Estimated by a model fitted to DFT

Calculations on a ScVO₄(101)/LaVO₄(010) stack with estimated r²SCAN+rVV10 yield a work of separation of 1.08 J/m².

With estimated r²SCAN+rVV10, we obtain for a Ti₃AlN(110)/Cu₂GeTe₃(010) stack a work of separation of 3.12 J/m².

Calculations on a Ta₂Se(001)/SrTe(100) stack with estimated r²SCAN+rVV10 (remark: this method failed a lab check: work of separation) yield a work of separation of 0.37 J/m².

With estimated r²SCAN+rVV10, we obtain for a Pa(101)/Tb(0001) stack a work of separation of 3.02 J/m².

Calculations on C2/m MnPS3(001) on I-42m Zr3GeO8(001) with estimated r²SCAN+rVV10 yield a work of separation of 0.3 J/m².

With estimated r²SCAN+rVV10, we obtain for Os(0001)/LaB₆(111) (calcium hexaboride structure) (remark: this method has passed no lab check, and failed one on pairs that react) a work of separation of 3.18 J/m².

Calculations on a NiSb(10-10)/LaTe(100) stack with estimated r²SCAN+rVV10 yield a work of separation of 1.3 J/m².

Calculations on an YAg(100)/WB(001) stack with estimated r²SCAN+rVV10 yield a work of separation of 3.77 J/m².

Calculations on a Mo₂C(010)/Ti₂GaN(0001) stack with estimated r²SCAN+rVV10 yield a work of separation of 5.07 J/m².

With estimated r²SCAN+rVV10, we obtain for P-62m TaN(10-10) on Fm-3m Ag(100) a work of separation of 2.61 J/m².

With estimated r²SCAN+rVV10, we obtain for P213 PdGa(100) on P21/m Zn3Mo2O9(101) (remark: this method failed a lab check: work of separation) a work of separation of 0.64 J/m².

With estimated r²SCAN+rVV10, we obtain for an Ag(100)/ZnCr₂O₄(100) stack (remark: this method failed a lab check: work of separation) a work of separation of 1.42 J/m².

With estimated r²SCAN+rVV10, we obtain for an YB₁₂(111)/rhombohedral Al₂O₃(01-12) stack (remark: this method failed a lab check: work of separation) a work of separation of 1.51 J/m².

With estimated r²SCAN+rVV10, we obtain for a CoSn₂(101)/ZnGa₂S₄(100) stack (remark: this method failed a lab check: work of separation) a work of separation of 0.71 J/m².

With estimated r²SCAN+rVV10, we obtain for a LaRh₂(111)/YPt₂(111) stack a work of separation of 3.91 J/m².

With estimated r²SCAN+rVV10, we obtain for a Nb(110)/AuSn(0001) stack a work of separation of 3.31 J/m².

With estimated r²SCAN+rVV10, we obtain for a cubic TaN(100)/Cd(0001) stack a work of separation of 1.16 J/m².

With estimated r²SCAN+rVV10, we obtain for I4/mcm Ir3Si(101) on Fd-3m ZrW2(110) a work of separation of 5.66 J/m².

Calculations on a TaMoN(001)/CaCl₂(100) stack with estimated r²SCAN+rVV10 (remark: this method failed a lab check: work of separation) yield a work of separation of 0.43 J/m².

With estimated r²SCAN+rVV10, we obtain for a ZrRh₃(111)/LiO(0001) stack (remark: this method failed a lab check: work of separation) a work of separation of 3.91 J/m².

Calculations on a CrB(111)/CoAl(110) stack with estimated r²SCAN+rVV10 yield a work of separation of 4 J/m².

Calculations on a TiRe(110)/ZrAl₃(101) stack with estimated r²SCAN+rVV10 yield a work of separation of 4.03 J/m².

Calculations on a Ta₂C(10-10)/LiNbO₂(0001) stack with estimated r²SCAN+rVV10 (remark: this method failed a lab check: work of separation) yield a work of separation of 1.5 J/m².

Calculations on a Rh(111)/HfTe₅(010) stack with estimated r²SCAN+rVV10 yield a work of separation of 1.37 J/m².